# Neural-network predictions for possibly hypothetical materials (not first-principles results)

Calculations on Ti$_{4}$SiC$_{4}$ (space group I4/m) with ML-PBEsol yield a formation energy per atom of -0.73 eV atom⁻¹.
With ML-r2SCAN, we obtain for the (11$\bar{2}$0) facet of magnesium cyanamide (MgCN$_{2}$) (space group R$\bar{3}$c) (from the bulk band edges) a VBM depth below vacuum of 5.83 eV.
With ML-r²SCAN+rVV10 with HSE06 band edges, we obtain for Te vacancy in TeS (space group P42/mnm) (in the growth that favours it most) (remark: further charges may be stable) a defect formation energy at mid-gap of 0.66 eV.
Calculations on SrMnFeF7 (space group P21/c) with ML-HSE06 yield an electronic contribution to the dielectric constant of 2.40.